Q: What does ML-DFT (r2SCAN) give for SrZrOxNy glass (Sr:Zr = 82:18, O:N = 94:6) (remark: a learned potential made the glass)?
A: The static dielectric constant ε0 is 15.1.

Task: estimate the ML-r²SCAN with HSE06 band edges result for ScPt₃ in contact with InGaAs₂(001) (remark: this method failed a lab check).
Answer: φBn -0.08 eV